crystal	space group	system	functional	remark	result
Rb8Li8Mg7VO16(1-10) slab	P1	from the bulk band edges	ML-HSE06	-	IP 2.2 eV
Bi2MgS4	Fd-3m	-	ML-r2SCAN+rVV10	-	electron effective mass m* 0.4 m_0
Pt(001) on a TiO2(001) (anatase structure) substrate	-	-	ML-r2SCAN+rVV10	this method failed a lab check	reversible work per unit area to separate the interface into two free surfaces 1.4 J/m²
Ti3SnN2	P6_3/mmc	titanium vacancy diffusion, path: the easiest	ML-r2SCAN on a learned potential's paths	-	diffusion barrier 2.4 eV
Al(111)/1L MoTe2 junction	-	-	ML-r2SCAN+rVV10 with HSE06 band edges	this method failed a lab check	n-type SBH 0.5 eV
Rb2LiV3I9Br	Pc	-	ML-r²SCAN	-	electronic contribution to the dielectric constant from r2SCAN 4.5
titanium pyroarsenate (TiAs2O7)	C2/c	Ni_Ti, under the most favorable growth conditions for the defect	ML-r2SCAN with HSE06 band edges	further charges may be stable	formation energy for E_F in the middle of the band gap 1.9 eV
Fm-3m Ag(111) on F-43m ZnSe(111)B, fit 4	-	-	ML-r2SCAN+rVV10 with HSE06 band edges	this method failed a lab check	n-type SBH 1.1 eV